monolayer SnSe2 on Cu(100) by ML-r2SCAN+rVV10 -> energy per unit area to separate the interface into unrelaxed slabs 3.07 J m⁻²